Properties predicted by machine learning for possibly hypothetical materials (not first-principles results)

- Pnnm OsP2(101) on P63mc GaN(11-20): ML-r2SCAN+rVV10 with HSE06 band edges CBO (OsP2 − GaN) -0.22 eV
- Ba4Rh3W (P4/mmm): ML-r2SCAN meta-GGA Poisson's coefficient ν 0.340
- ZnInAsSe (R3m), at 300 K: ML-r2SCAN meta-GGA heat-carrier mean free path (median) 127 nm
- Ca2Ni3IrGe4 (P1): ML-r2SCAN meta-GGA plasmonic quality factor −ε1/ε2 at 633 nm 0.44